Estimated by a model fitted to DFT

## Fm-3m PrH2(111) on I4/mmm Gd2BiO2(101)
surrogate r2SCAN+rVV10 results
ideal work of separation (W_sep): 1.43 J/m²

## cobalt aluminide (110)/boron nitride (110) (zinc blende structure)
surrogate r2SCAN+rVV10 results
remark: this method failed its lab check
separation work: 2.08 J/m²

## praseodymium (0001) [P6_3/mmc] on a platinum (111) [Fm-3m] substrate
surrogate r2SCAN+rVV10 results
ideal work of separation (W_sep): 4.51 J/m²

## Fm-3m HfC(100) on R-3m NaInSe2(11-20)
surrogate r2SCAN+rVV10 results
remark: this method failed a lab check: work of separation
ideal work of separation (W_sep): 0.67 J/m²